At the ML-r²SCAN level, PdZnHf2Sb2 (I-42d) shows a largest phonon band gap of 3 cm^-1.

According to ML-r²SCAN, SnZnAsP (Cc) has a largest phonon band gap of 57 cm^-1.

According to ML-r²SCAN, Ag3(PF6)Cl2 (C2/m) has a largest phonon band gap of 166 cm^-1.

According to ML-r²SCAN, ZnCu2AsTe2Se2 (Fmm2) has a largest phonon band gap of 8 cm^-1.

At the ML-r2SCAN+U level, Tb3(BO3)2Br3 (C2/m) shows a largest phonon band gap of 259 cm^-1.

At the ML-r²SCAN level, Sc3S4 (C2/m) shows a largest phonon band gap of 3 cm^-1.

At the ML-r²SCAN level, HfLiNaO3 (C2/c) shows a largest phonon band gap of 6 cm^-1.

According to ML-r²SCAN, iron monoarsenide (FeAs) (P6_3/mmc) has a largest phonon band gap of 0 cm^-1.

According to ML-r2SCAN+rVV10, MnH8I5N5O6 (I-4) has a largest phonon band gap of 1741 cm^-1.

At the ML-r²SCAN level, ordered Mg0.25Hg0.25Cd0.5S (I-42m) shows a largest phonon band gap of 51 cm^-1.

According to ML-r2SCAN+rVV10, Sr2SeTe (R-3m) has a largest phonon band gap of 0 cm^-1.

According to ML-r²SCAN, GaLa6O12 (R-3) has a largest phonon band gap of 43 cm^-1.

At the ML-r²SCAN level, titanium tin carbide (Ti2SnC) (P6_3/mmc) shows a largest phonon band gap of 193 cm^-1.

According to ML-r²SCAN, SnMnNi2 (Fm-3m) has a largest phonon band gap of 6 cm^-1.

According to ML-r²SCAN, Mo3Al3Ti3SeN4 (R-3m) has a largest phonon band gap of 61 cm^-1.

According to ML-r²SCAN, Ba2Sn (Pnma) has a largest phonon band gap of 2 cm^-1.

At the ML-r2SCAN+U level, AlMnCaSrO5 (C2) shows a largest phonon band gap of 42 cm^-1.

At the ML-r²SCAN level, SnAg5MnNa9S10 (P1) shows a largest phonon band gap of 22 cm^-1.

At the ML-r²SCAN level, W3TiTl2O12 (I4_1/amd) shows a largest phonon band gap of 74 cm^-1.

According to ML-r²SCAN, Sr6DyRhB6O18 (R-3) has a largest phonon band gap of 235 cm^-1.

At the ML-r2SCAN+rVV10 level, InScS3 (Pnma) shows a largest phonon band gap of 4 cm^-1.

At the ML-r²SCAN level, Y2VO8P (I-4m2) shows a largest phonon band gap of 299 cm^-1.

At the ML-r2SCAN+rVV10 level, RbHICl (Ima2) shows a largest phonon band gap of 728 cm^-1.

According to ML-r²SCAN, Sn2AgCu2Mn6Ti (Fm-3m) has a largest phonon band gap of 6 cm^-1.